Estimated by a model fitted to DFT

Q: What does ML-estimated r²SCAN+rVV10 give for the Ti(10-11)/Ru2Si(010) interface?
A: The work of separation is 5.31 J/m².

Q: What does ML-estimated r²SCAN+rVV10 give for the V3Si(110)/YGa2(10-11) interface?
A: The work of separation is 3.27 J/m².

Q: What does ML-estimated r²SCAN+rVV10 give for P63/mcm Nb5N6(0001) on Pm-3m PrHg(111)?
A: The work of separation is 3.06 J/m².

Task: estimate the ML-estimated r²SCAN+rVV10 result for the CuS(0001)/TaNi2(001) interface.
Answer: work of separation 3.04 J/m²

Task: estimate the ML-estimated r²SCAN+rVV10 result for the Pt2B(0001)/YNi2(111) interface.
Answer: work of separation 3.96 J/m²

Task: estimate the ML-estimated r²SCAN+rVV10 result for the Y5Ge3(0001)/Ni2Si(101) interface.
Answer: work of separation 2.98 J/m²

Task: estimate the ML-estimated r²SCAN+rVV10 result for the hexagonal CuAlO2(10-10)/SnF4(001) interface.
Answer: work of separation 0.45 J/m²

Q: What does ML-estimated r²SCAN+rVV10 give for the Ta2AlC(0001)/AuZn(111) interface?
A: The work of separation is 3.7 J/m².

Q: What does ML-estimated r²SCAN+rVV10 give for the InP(110)/orthorhombic SrZrO3(001) interface?
A: The work of separation is 1.25 J/m².

Task: estimate the ML-estimated r²SCAN+rVV10 result for the BP(111)B/cubic GaN(110) interface.
Answer: work of separation 1.55 J/m²

Q: What does ML-estimated r²SCAN+rVV10 give for the NbP(001)/Nb3Sn(100) interface?
A: The work of separation is 4.32 J/m².

Q: What does ML-estimated r²SCAN+rVV10 give for P42/mnm Ti2N(111) on I4/mmm Pa(110)?
A: The work of separation is 3.74 J/m².

Q: What does ML-estimated r²SCAN+rVV10 give for the SmRh(111)/TlAgTe(001) interface (remark: this method failed a lab check: work of separation)?
A: The work of separation is 2.02 J/m².

Task: estimate the ML-estimated r²SCAN+rVV10 result for the KO(111)/GaF3(01-12) interface.
Answer: work of separation 0.62 J/m²

Q: What does ML-estimated r²SCAN+rVV10 give for the RuO2(110)/TiC(100) interface?
A: The work of separation is 2.66 J/m².

Task: estimate the ML-estimated r²SCAN+rVV10 result for the Zr2Se(100)/Rh(110) interface.
Answer: work of separation 3.67 J/m²

Task: estimate the ML-estimated r²SCAN+rVV10 result for the Ti(10-10)/ScPO4(110) interface (remark: this method failed a lab check: work of separation).
Answer: work of separation 1.97 J/m²

Q: What does ML-estimated r²SCAN+rVV10 give for the Ag2F(01-11)/SrSe(100) interface (remark: this method failed a lab check: work of separation)?
A: The work of separation is 0.99 J/m².

Task: estimate the ML-estimated r²SCAN+rVV10 result for the Ag(100)/Fe3Al(110) interface.
Answer: work of separation 2.78 J/m²

Q: What does ML-estimated r²SCAN+rVV10 give for the monoclinic MoO2(010)/Zr3O(0001) interface?
A: The work of separation is 4.27 J/m².

Q: What does ML-estimated r²SCAN+rVV10 give for Pnma Cr3C(011) on I41md TaAs(103)?
A: The work of separation is 3.57 J/m².

Q: What does ML-estimated r²SCAN+rVV10 give for the TiB(101)/FeBO3(0001) interface (remark: this method failed a lab check: work of separation)?
A: The work of separation is 3.65 J/m².

Task: estimate the ML-estimated r²SCAN+rVV10 result for the BaAg5(11-21)/SrCaSi(001) interface (remark: this method failed a lab check: work of separation).
Answer: work of separation 1.31 J/m²

Q: What does ML-estimated r²SCAN+rVV10 give for the Cu(110)/WSi2(001) interface?
A: The work of separation is 3.28 J/m².

Task: estimate the ML-estimated r²SCAN+rVV10 result for Fm-3m Pt(100) on Im-3m Nb(110).
Answer: work of separation 6.39 J/m²

Q: What does ML-estimated r²SCAN+rVV10 give for Zn(0001) on Ti-ended Ti3SiC2(0001) (remark: this method has passed no lab check, and failed one on pairs that react)?
A: The work of separation is 3.41 J/m².

Q: What does ML-estimated r²SCAN+rVV10 give for the ZrIr3(100)/BaCu2O2(001) interface (remark: this method failed a lab check: work of separation)?
A: The work of separation is 2.74 J/m².

Q: What does ML-estimated r²SCAN+rVV10 give for the Hf5Te4(100)/TiPtGe(110) interface (remark: this method failed a lab check: work of separation)?
A: The work of separation is 1.51 J/m².

Q: What does ML-estimated r²SCAN+rVV10 give for the Ir2P(110)/YSi(010) interface?
A: The work of separation is 3.47 J/m².

Task: estimate the ML-estimated r²SCAN+rVV10 result for the TiC(100)/PtGe2(110) interface.
Answer: work of separation 1.87 J/m²

Task: estimate the ML-estimated r²SCAN+rVV10 result for the NbO(110)/FeRh(110) interface.
Answer: work of separation 2.17 J/m²

Task: estimate the ML-estimated r²SCAN+rVV10 result for P63/mmc Hf(0001) on Pm-3m TlCl(110) (remark: this method failed a lab check: work of separation).
Answer: work of separation 1.49 J/m²